Estimated by a model fitted to DFT

* Pm-3m VIr3(110) on Cmcm CaAg(001): ML-estimated r2SCAN+rVV10 work of separation W$_{sep}$ 3.3 J m⁻²
* film of potassium auride oxide (110) (Pm$\bar{3}$m) on potassium tetrachloropalladate(II) (100) (P4/mmm): ML-estimated r2SCAN+rVV10 work of separation W$_{sep}$ 0.6 J m⁻²
* film of nickel(111) (Fm$\bar{3}$m) on platinum manganese (101) (P4/mmm): ML-estimated r2SCAN+rVV10 work of separation W$_{sep}$ 3.9 J m⁻²
* film of divanadium carbide (110) (Pbcn) on HfSiS(001) (P4/nmm): ML-estimated r2SCAN+rVV10 work of separation W$_{sep}$ 2.4 J m⁻²